Every entry in this file is a machine-learned estimate of what the listed functional would return, not a calculated or measured result. Some random noise has been added.

Note on Na substituting for Zr next to an extra C atom between lattice sites in monoclinic ZrO2: neutral-pair binding energy with ML-predicted HSE06 is 3.8 eV.
Here the binding energy (separated minus paired, all defects neutral) for Mg occupying one Ti site as a nearest neighbour of an extra Ag atom between lattice sites in tetragonal SrTiO3 is given by ML-predicted HSE06 as 3.50 eV.
According to ML-predicted HSE06, the defect-pair binding energy for the Mo-on-Ga substitution in the first coordination shell of Fe occupying one Ga site in zinc-blende GaSb (remark: all defects neutral) equals 0.9 eV.
The short answer is that the ML-predicted HSE06 pairwise binding energy for S substituting for O immediately neighbouring Ca at a site normally held by Be in wurtzite BeO (remark: all defects neutral) is -0.40 eV.
For SrTiO3 (I4/mcm) with one Cu atom in an interstitial position sitting right next to the Si-on-Ti substitution, the neutral complex binding energy expected from ML-predicted HSE06 is about 0.3 eV.
For the neutral complex binding energy for the 1NN complex of the Cl adatom with N occupying one Mo site in monolayer MoTe2, the ML-predicted HSE06 value is about 1.7 eV.
Here the neutral-state binding energy for a complex of Ag on the C sublattice and the Ru-on-C substitution at nearest-neighbour separation in C (Fd-3m) is given by ML-predicted HSE06 as -0.87 eV.
The ML-predicted HSE06 binding energy (drop in energy from two distant neutral defects to one neutral pair) for a complex of Ti at a site normally held by Hf and substitutional Ge on the Hf site at nearest-neighbour separation in HfSiO4 (I41/amd) is about 0.83 eV.
In the ML-predicted HSE06 description of the 1NN complex of a single Ga atom replacing Te with an added Mn atom on top of the layer in monolayer MoTe2, the binding energy (energy released when two neutral defects form a neutral pair) is about 1.55 eV.
Next is MoS2 (P63/mmc) with P occupying one S site sitting right next to the O_S substitutional defect, where ML-predicted HSE06 puts the neutral-state binding energy at 0.0 eV.
Q: What is the ML-predicted HSE06 association energy (energy released on pairing, with all species neutral) for monoclinic ZrO2 containing Sb on the O sublattice and S on the O sublattice as nearest neighbours? A: 0.2 eV.
With the ML-predicted HSE06 functional, the binding energy (energy released when two neutral defects form a neutral pair) for an extra Ta atom on the monolayer directly beside La at a site normally held by W in monolayer WSe2 works out to 1.1 eV.
Modelling a defect pair in InGaZnO4 (P2/m) with a vacancy on the Zn sublattice next to a single Hf atom replacing Zn with ML-predicted HSE06, one finds that the complex binding energy (sum of the two neutral formation energies minus that of the neutral pair) is 4.0 eV.
Method: ML-predicted HSE06; property: pair binding energy (neutral charge states, negative if unbound); structure: one Cr atom in an interstitial position and the Ti interstitial in adjacent positions in the SnO lattice; value: -0.5 eV.
ML-predicted HSE06 predicts the pair binding energy (neutral charge states, negative if unbound) for the 1NN complex of Mg occupying one Al site with a single Co interstitial in wurtzite AlN to be 4.9 eV.
With ML-predicted HSE06, the binding energy (separated minus paired, all defects neutral) for the nearest-neighbour configuration of Co occupying one B site and the Pd-on-B substitution in bulk hexagonal BN is 1.4 eV.
For a system consisting of the nearest-neighbour configuration of a single Sc interstitial and Zr at an interstitial site in InP (F-43m) (remark: all defects neutral), the ML-predicted HSE06 binding energy is 0.7 eV.
